Approximate values: calculated results with some random noise added.

Modelling In<sub>0.125</sub>Al<sub>0.5625</sub>Ga<sub>0.3125</sub>Sb/GaSb, coherently strained to (001)-oriented GaSb with approximate HSE06 with spin–orbit coupling, one finds that the valence-band offset (In<sub>0.125</sub>Al<sub>0.5625</sub>Ga<sub>0.3125</sub>Sb minus GaSb) is -0.21 eV.
Using approximate HSE06 with spin–orbit coupling, we find that the valence-band offset (Al<sub>0.125</sub>Ga<sub>0.875</sub>P<sub>0.5</sub>Sb<sub>0.5</sub> minus Ge) for Al<sub>0.125</sub>Ga<sub>0.875</sub>P<sub>0.5</sub>Sb<sub>0.5</sub>/Ge, coherently strained to (110)-oriented Ge is about -0.04 eV.
Approximate HSE06 with spin–orbit coupling valence-band offset (In<sub>0.25</sub>Al<sub>0.625</sub>Ga<sub>0.125</sub>N minus GaN) for In0.25Al0.625Ga0.125N/GaN on GaN(0001) (remark: this method failed a lab check: barrier for holes): about -0.1 eV.
This section concerns β-Al0.75In0.25GaO3/β-AlIn0.5Ga0.5O3 on β-Al0.75In0.25GaO3(001) (remark: this method failed a lab check: barrier for holes), whose valence-band offset (β-Al<sub>0.75</sub>In<sub>0.25</sub>GaO<sub>3</sub> minus β-AlIn<sub>0.5</sub>Ga<sub>0.5</sub>O<sub>3</sub>) in approximate dielectric-dependent hybrid with spin–orbit coupling is -0.2 eV.
This section concerns InAs<sub>1−x</sub>P<sub>x</sub> (x = 0.375)/In<sub>0.25</sub>Al<sub>0.75</sub>As<sub>0.625</sub>P<sub>0.375</sub>, coherently strained to (001)-oriented InP, whose valence-band offset (InAs<sub>0.625</sub>P<sub>0.375</sub> minus In<sub>0.25</sub>Al<sub>0.75</sub>As<sub>0.625</sub>P<sub>0.375</sub>) in approximate HSE06 with spin–orbit coupling is 0.42 eV.
Within the approximate HSE06 with spin–orbit coupling approximation, the valence-band offset (Ge minus ZnS<sub>0.6875</sub>Te<sub>0.3125</sub>) for Ge/ZnS<sub>1−x</sub>Te<sub>x</sub> (x = 0.3125), coherently strained to (110)-oriented Ge takes the value 1.01 eV.
The approximate HSE06 with spin–orbit coupling valence-band offset (AlAs<sub>0.9375</sub>P<sub>0.0625</sub> minus Ge) for AlAs<sub>1−x</sub>P<sub>x</sub> (x = 0.0625)/Ge, coherently strained to (110)-oriented Ge is -1.09 eV.
The approximate HSE06 with spin–orbit coupling prediction for the valence-band offset (Zn<sub>0.625</sub>Mg<sub>0.375</sub>S<sub>0.5</sub>Se<sub>0.5</sub> minus GaAs) of Zn<sub>0.625</sub>Mg<sub>0.375</sub>S<sub>0.5</sub>Se<sub>0.5</sub>/GaAs, coherently strained to (110)-oriented GaAs is about -1.6 eV.
Going by approximate HSE06 with spin–orbit coupling, the valence-band offset (InP minus Cd<sub>0.4375</sub>Mg<sub>0.5625</sub>Se) for InP/Cd<sub>x</sub>Mg<sub>1−x</sub>Se (x = 0.4375), coherently strained to (110)-oriented InP should be 0.9 eV.
As for In<sub>x</sub>Ga<sub>1−x</sub>Sb (x = 0.875)/In<sub>x</sub>Al<sub>1−x</sub>Sb (x = 0.625), coherently strained to (110)-oriented InAs<sub>0.3125</sub>Sb<sub>0.6875</sub>, the valence-band offset (In<sub>0.875</sub>Ga<sub>0.125</sub>Sb minus In<sub>0.625</sub>Al<sub>0.375</sub>Sb) with approximate HSE06 with spin–orbit coupling comes out at about 0.22 eV.
For the valence-band offset (LaSc<sub>0.75</sub>Lu<sub>0.25</sub>O<sub>3</sub> minus SrZrO<sub>3</sub>) of LaSc0.75Lu0.25O3/SrZrO3 on SrZrO3(001), approximate dielectric-dependent hybrid with spin–orbit coupling yields about 0.81 eV.
The approximate HSE06 with spin–orbit coupling prediction for the valence-band offset (Al<sub>0.8125</sub>Ga<sub>0.1875</sub>As minus In<sub>0.4375</sub>Ga<sub>0.5625</sub>P) of Al0.8125Ga0.1875As/In0.4375Ga0.5625P on GaAs(001) is 0.22 eV.
Estimated valence-band offset (InAs<sub>0.25</sub>Sb<sub>0.75</sub> minus In<sub>0.625</sub>Ga<sub>0.375</sub>Sb) for InAs0.25Sb0.75/In0.625Ga0.375Sb on In0.25Al0.75Sb(001) (remark: a layer has next to no gap) (approximate HSE06 with spin–orbit coupling): about -0.3 eV.
